# Properties predicted by machine learning for materials that may not exist

Rb2(Te2)Br (C2/m) by ML-r2SCAN+rVV10 shifted to the HSE06 gap → optical birefringence (λ → ∞) 0.88
Y2PdCo4Ge2 (I4/mmm) by ML-DFT (r2SCAN) → resistivity scaling figure of merit ρλ for the best axis 21.4 ×10⁻¹⁶ Ω m²